NiRh4Ge2 in P3m1 / ML-r²SCAN / log-log slope of magnetic moment versus volume 1.58
Mn6SnTe2 in I4mm / ML-r²SCAN / log-log slope of magnetic moment versus volume 0.47
La3Hf3IrTe2 in P4/nmm / ML-r²SCAN / log-log slope of magnetic moment versus volume 3.77
Gd2Pd in Pnma / ML-r²SCAN / log-log slope of magnetic moment versus volume 0.13
RuNbVO6 in P-31c / ML-r²SCAN+U / log-log slope of magnetic moment versus volume 0.68
AlZn3Ni4Pt17W in I-42m / ML-r²SCAN / log-log slope of magnetic moment versus volume 1.39
intermetallic TaCrGa in Imma / ML-r²SCAN / log-log slope of magnetic moment versus volume 2.26
intermetallic Zr₂Co₃Pd₂ in R3m / ML-r²SCAN / log-log slope of magnetic moment versus volume 1.41
Ti₈Al₇Co₈Si₇ (titanium aluminum cobalt silicide) in P3m1 / ML-r²SCAN / log-log slope of magnetic moment versus volume 5.29
Ge1 Mn2 Nb3 O13 Pb4 in Cm / ML-r²SCAN / log-log slope of magnetic moment versus volume 0.10
intermetallic ZrCr₃CuPd₅ in Pmc2₁ / ML-r²SCAN / log-log slope of magnetic moment versus volume 0.66
Mg₃Ni₉Ru₂O₇ (magnesium nickel ruthenium oxide) in Cm / ML-r²SCAN / log-log slope of magnetic moment versus volume 1.04